Machine-learning estimates, not calculations

ML-predicted HSE06 run on HfZrO4 (space group Pc), 1NN complex of a single Ta atom replacing Hf with one Ti atom in place of a host Zr atom, an ordered alloy finished: binding energy (positive if they attract) (Ta_Hf(+1) + Ti_Zr(-1) → Ta_Hf–Ti_Zr(0)) = 0.31 eV
ML-HSE06 run on quartz-type GeO2, nearest-neighbor pair of Si in place of one Ge atom and Al substituting for Ge finished: E_B (neutral) = 0.17 eV
ML-predicted HSE06 run on C-type Sc2O3, Te at a site normally held by O directly beside the Ga-on-O substitution finished: binding energy for Ga_O(+5) + Te_O(+2) → Ga_O–Te_O(+7) = -0.67 eV
ML-predicted HSE06 run on β-Ga2O3 (space group C2/m), complex of Mg at a Ga site and Mo at a Ga site finished: binding energy (Fermi level at the conduction band's bottom) = 0.02 eV
estimated HSE06 run on InGaZnO4 (space group P2/m), nearest-neighbour pair of interstitial O and the Ga monovacancy, an ordered alloy finished: pair binding energy (v_Ga(-2) + O_i(0) → v_Ga–O_i(-2)) = 1.55 eV
estimated HSE06 run on bixbyite In2O3, Al_In-P_O pair finished: binding energy (positive if they attract) (Al_In(0) + P_O(+5) → Al_In–P_O(+5)) = 1.2 eV
estimated HSE06 run on α-quartz SiO2 (space group P3221), nearest-neighbour pair of C substituting for Si and Be occupying one Si site finished: binding energy with the Fermi level at the conduction band's bottom = 0.01 eV
surrogate HSE06 run on o-HfO2 (space group Pca21), single Ta atom replacing Hf in the first coordination shell of S occupying one O site finished: reaction energy gain for S_O(+4) + Ta_Hf(+1) → S_O–Ta_Hf(+5) = -0.35 eV
surrogate HSE06 run on anatase TiO2 (space group I41/amd), Hf on the Ti site next to a N atom occupying an O site finished: charge-neutral pair binding energy = -0.14 eV
estimated HSE06 run on θ-Al2O3 (space group C2/m), Br in place of one O atom paired with an O vacancy finished: energy lowering upon pairing, Br_O(+1) + v_O(+2) → Br_O–v_O(+3) = -0.3 eV
ML-predicted HSE06 run on 4H-SiC, complex of one Co atom in an interstitial position and an empty Si lattice site at nearest-neighbour separation finished: defect-pair binding energy for v_Si(-1) + Co_i(+1) → v_Si–Co_i(0) = 3.42 eV
surrogate HSE06 run on In0.5Ga0.5As, with In and Ga in alternate (001) planes (the real alloy is mostly random), C on In's site next to Ge on In's site finished: charge-conserving binding energy for C_In(+1) + Ge_In(+1) → C_In–Ge_In(+2) = -0.21 eV
ML-predicted HSE06 run on rock-salt MgO, In_Mg-F_i pair finished: energy released by the reaction In_Mg(0) + F_i(-1) → In_Mg–F_i(-1) = 0.3 eV
ML-HSE06 run on wurtzite AlN, W_Al-Y_Al complex finished: binding energy (positive if they attract) (W_Al(+1) + Y_Al(0) → W_Al–Y_Al(+1)) = 0.19 eV
surrogate HSE06 run on hexagonal La2O3, complex of C in place of one O atom and a C atom occupying an O site finished: association energy for C_O(-1) + C_O(-1) → C_O–C_O(-2) = 1.62 eV
ML-predicted HSE06 run on beta-Si3N4, Ca in place of one Si atom next to interstitial O finished: fixed-charge binding energy for Ca_Si(+1) + O_i(+1) → Ca_Si–O_i(+2) = 1.67 eV
ML-estimated HSE06 run on wurtzite ZnO, F_O substitutional defect as a nearest neighbour of the Cl_i defect finished: binding energy when E_F lies at mid-gap = -0.47 eV
ML-HSE06 run on zinc-blende GaAs (space group F-43m), Cl substituting for As as a nearest neighbour of Mg substituting for Ga finished: binding energy (Fermi level at the conduction band's bottom) = 0.76 eV
ML-predicted HSE06 run on h-BN (space group P63/mmc), single Hf atom replacing B as a nearest neighbour of Si occupying one B site finished: stabilization energy of the pair in Hf_B(0) + Si_B(-1) → Hf_B–Si_B(-1) = 1.48 eV
ML-estimated HSE06 run on diamond cubic Si, substitutional bromine on the silicon sublattice next to lithium replacing a silicon atom finished: binding energy of the complex formed via Br_Si(+1) + Li_Si(-1) → Br_Si–Li_Si(0) = 2.23 eV
ML-predicted HSE06 run on zinc-blende InP, C on P's site next to Ca on In's site finished: binding energy (positive if they attract) (C_P(-1) + Ca_In(-1) + 4 h⁺ → C_P–Ca_In(+2)) = 0.18 eV
estimated HSE06 run on hexagonal GaN, Hf_Ga-Ga_i pair finished: complex binding energy, Hf_Ga(+1) + Ga_i(+1) + 2 e⁻ → Hf_Ga–Ga_i(0) = 0.65 eV
ML-predicted HSE06 run on sphalerite (ZnS), lithium interstitial beside nitrogen substituting for sulfur finished: reaction energy gain for N_S(-1) + Li_i(+1) → N_S–Li_i(0) = 0.92 eV
ML-HSE06 run on rutile SnO2, substitutional Hf on the Sn site in the first coordination shell of a single In atom replacing Sn finished: neutral binding energy = 0.33 eV